Compound & Symmetry & Functional & Elastic constant C12 [GPa] \\
\hline
YZr3Al8 & R3m & ML-r2SCAN & 48 \\
La2MnAl3 & Pmm2 & ML-r2SCAN & 36 \\
Pd5AuAl4 & P4/mmm & ML-r2SCAN & 150 \\
Nb2MnAl5 & P4/nmm & ML-r2SCAN & 86 \\